formula	symmetry	case	theory	remark	result
Na$_{2}$TiO$_{3}$	No. 36	Na$_{i}$, growth conditions giving the lowest defect formation energy	ML-r2SCAN with HSE06 band edges	further charges may be stable	E$_{form}$ (E$_{F}$ at midgap) -0.61 eV
SrCa$_{8}$N$_{6}$	No. 12	Ca$_{N}$, growth conditions giving the lowest defect formation energy	ML-r2SCAN with HSE06 band edges	further charges may be stable	E$_{form}$ (E$_{F}$ at midgap) 3.12 eV
MgCdGe2P4	I-4	Li on Cd's site, in the growth that favours it most	ML-r2SCAN with HSE06 band edges	further charges may be stable	E$_{form}$ (E$_{F}$ at midgap) 0.41 eV
La$_{2}$Zr$_{2}$O$_{7}$ (lanthanum zirconate)	No. 12	Na$_{i}$, growth conditions giving the lowest defect formation energy	ML-r2SCAN with HSE06 band edges	further charges may be stable	E$_{form}$ (E$_{F}$ at midgap) -0.90 eV
RuInGa$_{2}$	No. 102	V$_{Ru}$, growth conditions giving the lowest defect formation energy	ML-r2SCAN with HSE06 band edges	further charges may be stable	E$_{form}$ (E$_{F}$ at midgap) 1.51 eV
SiS$_{2}$ (silicon disulfide)	No. 122	B$_{S}$, growth conditions giving the lowest defect formation energy	ML-r2SCAN with HSE06 band edges	further charges may be stable	E$_{form}$ (E$_{F}$ at midgap) 2.63 eV
LiBaCuSiTe4	I-4	interstitial H	an ML model of the study of a defect (r2SCAN, against HSE06's band edges)	further charges may be stable	energy of formation of the defect with the Fermi energy at the gap centre, in the growth limit that favours it 1.62 eV
Ba$_{3}$Al$_{2}$Bi$_{4}$	No. 15	V$_{Ba}$, growth conditions giving the lowest defect formation energy	ML-r2SCAN+rVV10 with HSE06 band edges	further charges may be stable	E$_{form}$ (E$_{F}$ at midgap) 0.90 eV
AgZn2AlS4	I-42m	Sr on Ag's site, in the growth that favours it most	ML-r2SCAN with HSE06 band edges	further charges may be stable	E$_{form}$ (E$_{F}$ at midgap) 1.88 eV
Ag$_{2}$CdGeTe$_{3}$Se	No. 8	O$_{i}$	an ML model of the study of a defect (r2SCAN+rVV10, against HSE06's band edges)	further charges may be stable	energy of formation of the defect with the Fermi energy at the gap centre, in the growth limit that favours it 1.69 eV
Si$_{2}$Se	No. 63	Br$_{i}$	an ML model of the study of a defect (r2SCAN+rVV10, against HSE06's band edges)	further charges may be stable	energy of formation of the defect with the Fermi energy at the gap centre, in the growth limit that favours it 2.64 eV
NaPrTe2	Fd-3m	Mg on Pr's site, in the growth that favours it most	ML-r2SCAN+rVV10 with HSE06 band edges	further charges may be stable	E$_{form}$ (E$_{F}$ at midgap) 0.46 eV
Pt$_{2}$GeO$_{6}$	No. 12	Ni$_{Ge}$	an ML model of the study of a defect (r2SCAN+rVV10, against HSE06's band edges)	further charges may be stable	energy of formation of the defect with the Fermi energy at the gap centre, in the growth limit that favours it 1.14 eV
MgCdSn$_{2}$As$_{4}$	No. 82	Li$_{Cd}$, growth conditions giving the lowest defect formation energy	ML-r2SCAN+rVV10 with HSE06 band edges	further charges may be stable	E$_{form}$ (E$_{F}$ at midgap) 0.60 eV
Gd$_{3}$AlIr$_{4}$F$_{24}$	No. 148	At$_{i}$, growth conditions giving the lowest defect formation energy	ML-r2SCAN with HSE06 band edges	further charges may be stable	E$_{form}$ (E$_{F}$ at midgap) 3.65 eV
Sc$_{2}$GeTe$_{4}$	No. 12	As$_{Te}$	an ML model of the study of a defect (r2SCAN+rVV10, against HSE06's band edges)	further charges may be stable	energy of formation of the defect with the Fermi energy at the gap centre, in the growth limit that favours it 0.49 eV
RuGe$_{4}$P$_{4}$	No. 1	V$_{Ge}$, growth conditions giving the lowest defect formation energy	ML-r2SCAN with HSE06 band edges	further charges may be stable	E$_{form}$ (E$_{F}$ at midgap) 2.42 eV
Cu$_{2}$MgGeTe$_{4}$	No. 121	Fe$_{Cu}$, growth conditions giving the lowest defect formation energy	ML-r2SCAN+rVV10 with HSE06 band edges	further charges may be stable	E$_{form}$ (E$_{F}$ at midgap) 0.69 eV
La2MgZnTe5	Cmc21	In on Mg's site, in the growth that favours it most	ML-r2SCAN+rVV10 with HSE06 band edges	further charges may be stable	E$_{form}$ (E$_{F}$ at midgap) 0.24 eV
Rb$_{7}$NaCd$_{7}$Br$_{21}$Cl	No. 4	Se$_{Br}$	an ML model of the study of a defect (r2SCAN+rVV10, against HSE06's band edges)	further charges may be stable	energy of formation of the defect with the Fermi energy at the gap centre, in the growth limit that favours it 0.90 eV
Ag$_{2}$Ga$_{2}$SeS$_{3}$	No. 5	Sb$_{S}$	an ML model of the study of a defect (r2SCAN, against HSE06's band edges)	further charges may be stable	energy of formation of the defect with the Fermi energy at the gap centre, in the growth limit that favours it 1.34 eV
SnS	Cmcm	interstitial Cl	an ML model of the study of a defect (r2SCAN+rVV10, against HSE06's band edges)	further charges may be stable	energy of formation of the defect with the Fermi energy at the gap centre, in the growth limit that favours it 1.90 eV
RbErZnSe$_{3}$	No. 63	Br$_{Se}$	an ML model of the study of a defect (r2SCAN+rVV10, against HSE06's band edges, with one trapped carrier's self-interaction removed)	further charges may be stable	energy of formation of the defect with the Fermi energy at the gap centre, in the growth limit that favours it 0.53 eV
Tl$_{3}$InCd$_{2}$Se$_{8}$	No. 12	Cd$_{Tl}$, growth conditions giving the lowest defect formation energy	ML-r2SCAN+rVV10 with HSE06 band edges	further charges may be stable	E$_{form}$ (E$_{F}$ at midgap) 0.47 eV